Output of a DFT surrogate for materials that may not exist (not first-principles results)

ML-DFT-r2SCAN run on AgGaSe2 (I-42d) finished: static εr = 10.7
ML-DFT-r2SCAN run on PaS6Sr2V (P31c) finished: static εr = 22.9
ML-DFT-r2SCAN run on Mg2O4Pt (P4_122) finished: static εr = 8.3
ML-r²SCAN+rVV10 and PBEsol+U run on Ba2FeSe2Te (Pnma) finished: static εr = 13.9
ML-r²SCAN and r²SCAN+rVV10 run on Ba3ClGaS4 (P1) finished: static εr = 13.3
ML-DFT-r2SCAN run on Ca2MoO5 (P1) finished: static εr = 9.7
ML-HSEsol run on Cd3Se2Te (Cc) finished: static εr = 9.7
ML-r²SCAN and r²SCAN+rVV10 run on CoNa6Se4 (P6_3mc) finished: static εr = 7.9
ML-PBEsol+U run on Fe6OF11 (P1) finished: static εr = 8.8
ML-r²SCAN and r²SCAN+rVV10 run on CrFr2S2 (Ibam) finished: static εr = 8.7
ML-r²SCAN+U and HSE06 run on LiMnO9P3 (P-6c2) finished: static εr = 6.14
ML-DFT-r2SCAN run on Ag2MgO8RaV2 (P-3) finished: static εr = 13.8
ML-r²SCAN+U+rVV10 and HSE06 run on RbWCl6 (P2/c) finished: static εr = 6.7
ML-DFT-r2SCAN run on Bi5Cs2In5Se16 (Cc) finished: static εr = 27.9
ML-r²SCAN and HSE06 run on Co2O7Ra3 (P2/c) finished: static εr = 18.5
ML-DFT-HSE06 run on Ga3Ge2O14Sr3Ta (P321) finished: static εr = 14.4
ML-r²SCAN+U and HSE06 run on CdMn3O7 (R-3) finished: static εr = 12.5
ML-r²SCAN and r²SCAN+rVV10 run on S16Se9Si3 (C2) finished: static εr = 6.20
ML-r²SCAN+U, with HSE06's ε∞ run on AlF5Fe (Aea2) finished: static εr = 6.27
ML-DFT-r2SCAN run on CsF6Ta (R-3) finished: static εr = 5.74
ML-DFT-r2SCAN run on Mg4NF5 (C2/m) finished: static εr = 7.9
ML-r²SCAN+U, with HSE06's ε∞ run on Au4Ca2CoCuO12 (C2/c) finished: static εr = 11.4
ML-DFT-r2SCAN run on B2Mg3O8Pt (C2/m) finished: static εr = 7.8
ML-r²SCAN+U, with HSE06's ε∞ run on AsIn4O16P3 (Pmna) finished: static εr = 8.7
ML-DFT-r2SCAN run on Nd(SO4)(OH) (P21/c) finished: static εr = 9.1
ML-DFT-r2SCAN run on Ca2SnO4 (P42/ncm) finished: static εr = 13.0
ML-r²SCAN and r²SCAN+rVV10 run on I3PbTl (Cmcm) finished: static εr = 22.7
ML-HSE06+D3 run on BeGa4P4Se (Pmn2_1) finished: static εr = 10.2
ML-DFT-r2SCAN run on KNbS2 (P6_3/mmc) finished: static εr = 11.9
ML-DFT-r2SCAN run on K2O9Si3Zn2 (P2_1/c) finished: static εr = 6.36
ML-DFT-r2SCAN run on In2O13Sr4Zr3 (Pbca) finished: static εr = 24.7
ML-r²SCAN and r²SCAN+rVV10 run on Ba2GeSe4 (Pnma) finished: static εr = 15.5